Estimates from a network trained on simulations for materials that may not exist (not first-principles results)

With ML-GW (G0W0 from r2SCAN), we obtain for AgInSiTe4 (I-4) a predicted band gap of 1.97 eV. Calculations on ordered ZnTe0.875S0.125 (P2) with ML-DFT-HSE06 yield a predicted band gap of 2.13 eV. Calculations on C9H10Cl2CuN2 (P-1) with ML-DFT-HSE06 yield a predicted band gap of 3.14 eV. With ML-DFT-HSE06, we obtain for FeNi2Br4F2 (P2221) a predicted band gap of 3.09 eV. With ML-DFT-HSE06, we obtain for Cs3K2CeF9 (P-1) a predicted band gap of 4.62 eV. Calculations on La3Ga5H6N4O21 (P2_1/c) with ML-DFT-HSE06 yield a predicted band gap of 5.31 eV. With ML-DFT-HSE06, we obtain for NaLi2AsBr6 (C2) a predicted band gap of 3.75 eV. Calculations on Zn2H26Au2C17N10 (Ccc2) with ML-DFT-HSE06 yield a predicted band gap of 4.67 eV. With ML-DFT-HSE06, we obtain for ZnPtSnO6 (P4_2nm) a predicted band gap of 0.73 eV. With ML-DFT-HSE06, we obtain for Tl2V2ZnSi2O13 (P-1) a predicted band gap of 3.32 eV. Calculations on Sr4As2Se (I-42d) with ML-DFT-HSE06 yield a predicted band gap of 2.11 eV. With ML-GW (G0W0 from r2SCAN), we obtain for Mg4BeO5 (C2/m) a predicted band gap of 8.37 eV.